BaYScZrO6 in C2/m; ML-DFT (LDA); bulk modulus: 149 GPa
Mg3Ti2 in I4/mmm; ML-DFT (r2SCAN); E_form: 0.05 eV per atom
In3GeCN3 in Pm, (102) surface; ML-DFT (r2SCAN); surface energy γ: 1.42 J/m^2
PtIn2Se4 in Fddd, Pt_In, at the allowed chemical potentials that minimize its formation energy; ML-r2SCAN+rVV10 with HSE06 band edges (remark: further charges may be stable); formation energy for EF in the middle of the band gap: 1.63 eV
Pa2Ga2NiB11Rh6 in Fm-3m; ML-DFT (r2SCAN); modulus of rigidity: 97 GPa
(201)-oriented Nb2VSe4 surface in C2/m; ML-DFT (r2SCAN); ΔE_H* (r2SCAN): 0.24 eV
BaMg3Sn4As2P6 in P-1, Vac_As; ML-DD-RSH-CAM (remark: further charges may be stable); charge-state transition level (+/0) referenced to the VBM: 0.73 eV
glassy TiO2–Y2O3 (95.8 mol% TiO2, 4.2 mol% Y2O3); ML-r2SCAN+rVV10 (remark: a learned potential made the glass); Young's modulus (Y): 125 GPa
SnV2O5 in C2/c; ML-r2SCAN+U; hole mass: 5.5 m_e
CaTi4O8 in C2/m; ML-r2SCAN+U; bulk modulus: 90 GPa
Pb3ZrIr4O14 in R-3m; ML-DFT (r2SCAN); E_form: -1.38 eV per atom
C18H26 in P-1, Cu_i; ML-DD-RSH-CAM (remark: further charges may be stable); charge-state transition level (+/0) referenced to the VBM: 4.23 eV
NbFe6Si6 in P6/mmm; ML-DFT (r2SCAN); E_form: -0.31 eV per atom
film of Li(100) (Im-3m) on Co(111) (Fm-3m); ML-r2SCAN+rVV10 (remark: this method failed a lab check); work per unit area to separate the interface into two free surfaces: 2.23 J/m^2
Ga(010)/1L PdSe2 contact; ML-r2SCAN+rVV10 with HSE06 band edges (remark: this method failed a lab check); n-type Schottky barrier height: 0.93 eV
Pd4Au3Sn in I4/mmm; ML-DFT (r2SCAN); modulus of rigidity: 38.0 GPa